Estimated by a model fitted to DFT

ML-estimated r²SCAN+rVV10 run on Te2SO7(010) on top of HfPdSn(100) finished: ideal work of separation = 0.94 J/m²
ML-estimated r²SCAN+rVV10 run on YB12(110) on top of Ti(0001) finished: ideal work of separation = 6.1 J/m²
ML-estimated r²SCAN+rVV10 run on R-3m CuAlO2(01-12) on Pmc21 InGaN2(100) [wurtzite (11-20)] finished: ideal work of separation = 1.39 J/m²
ML-estimated r²SCAN+rVV10 run on Mo(110) on top of KTbS2(10-14) (remark: this method failed a lab check: work of separation) finished: ideal work of separation = 1.72 J/m²
ML-estimated r²SCAN+rVV10 run on Cu(001) on BN(110) (zinc blende structure) (remark: this method failed its lab check) finished: ideal work of separation = 1.39 J/m²
ML-estimated r²SCAN+rVV10 run on Ti3O(10-11) on top of Ca2SiO4(100) (remark: this method failed a lab check: work of separation) finished: ideal work of separation = 1.43 J/m²
ML-estimated r²SCAN+rVV10 run on P21/m HfSe3(001) on I-42d CuInS2(110) finished: ideal work of separation = 0.42 J/m²
ML-estimated r²SCAN+rVV10 run on P63/mmc Ti(10-11) on Cmcm SrSn(111) finished: ideal work of separation = 2.14 J/m²